Estimated by a model fitted to DFT

zinc-blende InP, P on In's site next to interstitial Na by estimated HSE06 (remark: shallow levels aren't counted) -> position of the +3/+2 level above the VBM 0.49 eV
polar orthorhombic HfO2, nearest-neighbor pair of an extra, interstitial copper atom and substitutional nickel on the hafnium sublattice by ML-predicted HSE06 (remark: shallow levels aren't counted) -> transition level above valence band (+1/0) 1.29 eV
ZnSe, Fe(Zn) diffusing via V(Zn) carrying total charge +1, zinc-blende by ML-predicted HSE06 -> rate-limiting migration barrier 1.64 eV
monoclinic ZrO2, nearest-neighbour pair of a single Nb atom replacing Zr and substitutional Fe on the Zr site by ML-predicted HSE06 -> binding energy of the complex formed via Fe_Zr(+1) + Nb_Zr(+1) → Fe_Zr–Nb_Zr(+2) -0.11 eV
alpha-Al2O3 (space group R-3c), Sc_Al substitution paired with substitutional Zn on the Al sublattice by estimated HSE06 -> complex binding energy, Sc_Al(0) + Zn_Al(-1) → Sc_Al–Zn_Al(-1) 0.11 eV
α-quartz SiO2, Ba_Si-P_Si pair by ML-HSE06 (remark: shallow levels aren't counted) -> location of ε(-1/-3) above the valence band edge 7.3 eV
4H-SiC, complex of substitutional germanium on the silicon site and vanadium at an interstitial site by ML-estimated HSE06 -> complex binding energy (energy released on pairing) for (Ge_Si–vanadium_i)⁺ from Ge_Si⁰ + vanadium_i⁺ 0.03 eV
rutile TiO2, nearest-neighbor pair of a manganese atom at an interstitial site and titanium on the oxygen site by ML-predicted HSE06 -> neutral binding energy 0.82 eV
wurtzite GaN (space group P63mc), nearest-neighbor pair of tungsten replacing a gallium atom and an oxygen atom occupying a nitrogen site by ML-estimated HSE06 -> binding energy of the +3 complex -1.25 eV
crystalline InGaZnO4, with Ga and Zn ordered in rows, Hf on In's site next to Si on In's site by ML-estimated HSE06 -> pair binding energy (Hf_In(+1) + Si_In(+1) → Hf_In–Si_In(+2)) -0.04 eV
wurtzite ZnO, As on Zn's site next to In on Zn's site by ML-HSE06 -> binding energy (positive if they attract) (As_Zn(+2) + In_Zn(+1) → As_Zn–In_Zn(+3)) -0.88 eV
monoclinic Ga2O3, C atom at an interstitial site beside Mg at a Ga site by ML-estimated HSE06 -> neutral complex dissociation energy 3.28 eV
β-Si3N4, Nb_Si-Sc_Si pair by surrogate HSE06 (remark: shallow levels aren't counted) -> E(+1/0) − E_VBM 0.1 eV
diamond cubic Si (space group Fd-3m), Be at a site normally held by Si next to one Al atom in place of a host Si atom by estimated HSE06 -> binding energy (positive if they attract) (Al_Si(-1) + Be_Si(-2) → Al_Si–Be_Si(-3)) -1.14 eV
bixbyite In2O3 (space group Ia-3), nearest-neighbor pair of titanium substituting for indium and a silicon atom occupying an indium site by ML-predicted HSE06 -> binding energy (attraction positive) for Si_In(+1) + Ti_In(+1) → Si_In–Ti_In(+2) -0.03 eV
Hf0.5Zr0.5O2 in hafnia's polar orthorhombic form, with Hf and Zr in alternate (001) planes, Al_Zr-Te_O pair by surrogate HSE06 (remark: shallow levels aren't counted) -> E(+7/+5) − E_VBM 0.81 eV